# Surrogate-model predictions for materials that may not exist (not simulated directly)

When C12H12O7 (P-1) is calculated with ML-r2SCAN+rVV10, the estimated volume deformation potential of the minimum direct band gap is 1.26 eV.

When Sr2InWO6 (P21/c) is calculated with ML-r2SCAN+U, the estimated volume deformation potential of the minimum direct band gap is 0.56 eV.

When Ba2Sb2O2Se3 (P21/c) is calculated with ML-r2SCAN, the estimated volume deformation potential of the minimum direct band gap is 1.39 eV.

We ran ML-r2SCAN+rVV10 on CaLa2Th2Ge2S12 (P21/c) and found that its estimated volume deformation potential of the minimum direct band gap is 1.04 eV.

We ran ML-r2SCAN+rVV10 on CaAg2S2 (P41212) and found that its estimated volume deformation potential of the minimum direct band gap is -1.19 eV.

We ran ML-r2SCAN on Ba6Ti5SeS15 (C2221) and found that its estimated volume deformation potential of the minimum direct band gap is 2.68 eV.

When Sr2MgAl2P4 (C2/m) is calculated with ML-r2SCAN, the estimated volume deformation potential of the minimum direct band gap is 2.04 eV.

We ran ML-r2SCAN+rVV10 on Zn3Ag2S4 (C2/m) and found that its estimated volume deformation potential of the minimum direct band gap is -1.74 eV.

When Mn3Ti3Sn2O16 (Cm) is calculated with ML-r2SCAN+U, the estimated volume deformation potential of the minimum direct band gap is -3.82 eV.

We ran ML-r2SCAN on K3(B12H12)Cl (R-3m) and found that its estimated volume deformation potential of the minimum direct band gap is -2.73 eV.

We ran ML-r2SCAN on alpha-Eu2GeS4 and found that its estimated volume deformation potential of the minimum direct band gap is 1.19 eV.

When CsNd2AgSe4 (Cmcm) is calculated with ML-r2SCAN+rVV10 (remark: 4f levels left out), the estimated volume deformation potential of the minimum direct band gap is 1.67 eV.

When LaF3 (Fm-3m) is calculated with ML-r2SCAN, the estimated volume deformation potential of the minimum direct band gap is -5.53 eV.

When CsY2ReSe4 (Cmcm) is calculated with ML-r2SCAN+rVV10, the estimated volume deformation potential of the minimum direct band gap is 0.85 eV.

We ran ML-r2SCAN on Rb2PdF6 (P63mc) and found that its estimated volume deformation potential of the minimum direct band gap is 0.03 eV.

When K2ClF (Pbam) is calculated with ML-r2SCAN+rVV10, the estimated volume deformation potential of the minimum direct band gap is -4.16 eV.

We ran ML-r2SCAN on SrBiGa3O7 (Cmm2) and found that its estimated volume deformation potential of the minimum direct band gap is -0.24 eV.

We ran ML-r2SCAN on DyCuGeO5 (R3) (remark: 4f levels left out) and found that its estimated volume deformation potential of the minimum direct band gap is -1.10 eV.

We ran ML-r2SCAN on Cs3NaW2O8 (P-3m1) and found that its estimated volume deformation potential of the minimum direct band gap is -1.86 eV.

When NaMoGe2O6 (C2/c) is calculated with ML-r2SCAN+U, the estimated volume deformation potential of the minimum direct band gap is -0.82 eV.

We ran ML-r2SCAN+rVV10 on CH8CuN2O5V2 (C2/c) and found that its estimated volume deformation potential of the minimum direct band gap is 0.70 eV.

We ran ML-r2SCAN+U on BaCoF6 (C2/m) and found that its estimated volume deformation potential of the minimum direct band gap is 1.37 eV.

When K2Ca2(SO4)3 (P213) is calculated with ML-r2SCAN, the estimated volume deformation potential of the minimum direct band gap is -4.31 eV.

When Cs2RbCu3Te3 (P-4m2) is calculated with ML-r2SCAN+rVV10, the estimated volume deformation potential of the minimum direct band gap is -1.62 eV.